# ML estimates for known or invented materials (not calculations)

Within ML-r2SCAN meta-GGA, EuMnGe3 (space group I4mm) is found to have an A^U of 0.135.
Within ML-r2SCAN meta-GGA, monoclinic AlZn9Co2Ni2Rh4 (space group C2/m) is found to have an A^U of 1.38.
orthorhombic Al4In (space group Immm) was studied in ML-r2SCAN meta-GGA, where its A^U equals 0.45.
orthorhombic NbPSe (space group Immm) was studied in ML-r2SCAN+rVV10, where its A^U equals 0.34.
Within ML-r2SCAN meta-GGA, orthorhombic Ca3Cu11 (space group Immm) is found to have an A^U of 0.49.
Within ML-r2SCAN meta-GGA, tetragonal Sr4S3 (space group P4/mmm) is found to have an A^U of 0.44.
monoclinic Ag2HgGeTeS3 (space group Cm) was studied in ML-r2SCAN+rVV10, where its A^U equals 1.24.
Hf2TaC2 (space group C2/m) was studied in ML-r2SCAN meta-GGA, where its A^U equals 0.282.
Within ML-r2SCAN meta-GGA, tetragonal Sr2Ta2O5Br (space group P4_2/nmc) is found to have an A^U of 1.55.
Within ML-r2SCAN meta-GGA, NdPtO (space group P42/mmc) is found to have an A^U of 2.15.
TaNb2In3 (space group P4/mmm) was studied in ML-r2SCAN meta-GGA, where its A^U equals 1.55.
Within ML-r2SCAN meta-GGA, tetragonal MgPt2Si9 (space group I4_1/amd) is found to have an A^U of 0.80.